{"formula": "LaAg2BiS4", "sg": "P2/m", "case": "neutral La vacancy, La-rich", "xc": "ML-r2SCAN+rVV10", "energy of formation [eV]": 7.4}
{"formula": "Hf7Fe17Ge8", "sg": "Fm-3m", "case": "neutral Ge vacancy, Ge-rich", "xc": "ML-r2SCAN", "energy of formation [eV]": 2.4}
{"formula": "Ba4Cu2Sc2O9", "sg": "Pmmm, no. 47", "case": "neutral O vacancy (V_O), O-rich limit", "xc": "ML-r2SCAN", "energy of formation [eV]": 1.7}
{"formula": "Ba3LaAsSe3", "sg": "I-43m, no. 217", "case": "neutral Se vacancy (V_Se), Se-rich limit", "xc": "ML-r2SCAN+rVV10", "energy of formation [eV]": 4.9}
{"formula": "Zr(SO4)2 (zirconium sulphate)", "sg": "C2/c, no. 15", "case": "neutral O vacancy (V_O), O-rich limit", "xc": "ML-r2SCAN+rVV10", "energy of formation [eV]": 2.2}
{"formula": "Tl6SeS2", "sg": "P31m", "case": "neutral S vacancy, S-rich", "xc": "ML-r2SCAN+rVV10", "energy of formation [eV]": 2.3}
{"formula": "MgOs4N5", "sg": "Immm, no. 71", "case": "neutral N vacancy (V_N), N-rich limit", "xc": "ML-r2SCAN", "energy of formation [eV]": 1.0}
{"formula": "Fe4MnN4", "sg": "I4/m, no. 87", "case": "neutral N vacancy (V_N), N-rich limit", "xc": "ML-r2SCAN", "energy of formation [eV]": 0.8}